Estimates for ideal, clean interfaces

Calculations on tetragonal Hf3Te2(001)/hexagonal MoC(10-10) with ML-predicted r2SCAN+rVV10 yield an interface separation energy of 0.5 J/m2. With ML-predicted r2SCAN+rVV10, we obtain for bct In(110)/tetragonal MnF2(101) (remark: this method failed a lab check: work of separation) an interface separation energy of 0.5 J/m2. Calculations on cubic GeTe(100)/cubic ZnTe(110) with ML-predicted r2SCAN+rVV10 yield an interface separation energy of 0.4 J/m2. With ML-predicted r2SCAN+rVV10, we obtain for tetragonal Pt2Si(101)/monoclinic Gd3BiO3(20-1) (remark: this method failed a lab check: work of separation) an interface separation energy of 2.4 J/m2. With ML-predicted r2SCAN+rVV10, we obtain for face-centered cubic Al(110)/rhombohedral Bi2Se3(0001) (remark: this method failed a lab check: work of separation) an interface separation energy of 0.5 J/m2. With ML-predicted r2SCAN+rVV10, we obtain for orthorhombic FeB(001)/tetragonal Mn2Au(110) an interface separation energy of 3.1 J/m2. Calculations on CsCl-type HoRh(100)/tetragonal Ca4Sb2O(001) with ML-predicted r2SCAN+rVV10 (remark: this method failed a lab check: work of separation) yield an interface separation energy of 2 J/m2. Calculations on CsCl-type TbMg(111)/α-V3S(110) with ML-predicted r2SCAN+rVV10 yield an interface separation energy of 2.6 J/m2.